Machine-learning estimates, not calculations

zinc-blende BAs, interstitial oxygen (O_{i}) diffusion, q = -2
functional: ML-estimated HSE06 hybrid DFT
migration barrier: 2.33 eV